Approximate values from a learned model

[ML-HSE06+SOC] InGaP (In fraction 0.3125)/InP heterostructure grown on GaAs(110) (remark: this method failed a lab check): hole barrier from the first layer into the second = -0.2 eV